crystal & symmetry & case & functional & remark & result \\
\hline
CdCl₂ (0001) on top of GdVO₄ (110) & - & - & ML-r2SCAN+rVV10 with HSE06 band edges & 4f levels left out & valence band discontinuity ΔEv (positive if higher in the film) -0.16 eV \\
amorphous Si81Hf19 oxynitride with 19% N & - & - & ML-r2SCAN+rVV10 & a learned potential made the glass & formation energy per atom (E_form) -2.66 eV/atom \\
Bi₂Ge₃Te₆ & R3̄m & (0001) face & ML-r2SCAN+rVV10 & - & ionization energy 5.04 eV \\
In & I4/mmm & dilute Ru solute & ML-r2SCAN meta-GGA & - & ΔH_sol (elemental solute reference) 1.27 eV \\
Mg in Mo at 650 K & - & - & ML-r2SCAN meta-GGA & - & free energy of solute segregation to grain boundaries -0.51 eV \\
Zr₂V₃Si & P6₃/mmc & - & ML-DFT (PBEsol) & - & bulk modulus B0 157 GPa \\
CsTlSi & C2/m & - & ML-optB86b-vdW & - & E_f -0.08 eV/atom \\
non-crystalline 58.7SiO₂–26.7Bi₂O₃–6.7B₂O₃–8TiO₂ (mol%) & - & - & ML-r2SCAN meta-GGA & a learned potential made the glass & static dielectric constant 12.3 \\